Surrogate-model predictions

Q: What does ML-estimated HSE06 give for magnesium at an indium site beside iron substituting for indium in zinc-blende InP (remark: shallow levels aren't counted)?
A: The thermodynamic 0/-1 level above the valence band is 0.19 eV.

Task: estimate the ML-HSE06 result for Cu in place of one Ga atom paired with an Y_Ga substitution in wurtzite GaN (remark: shallow levels aren't counted).
Answer: position of the 0/-1 level above the VBM 0.71 eV

Q: What does ML-HSE06 give for substitutional Ga on the Zr site and substitutional Ca on the Hf site side by side in HfZrO4 (space group Pc) (an ordered alloy) (remark: shallow levels aren't counted)?
A: The ε(+1/0) above the valence band maximum is 0.74 eV.

Q: What does ML-HSE06 give for Ga on La's site next to W on La's site in A-type La2O3 (remark: shallow levels aren't counted)?
A: The transition level above valence band (-3/-4) is 4.94 eV.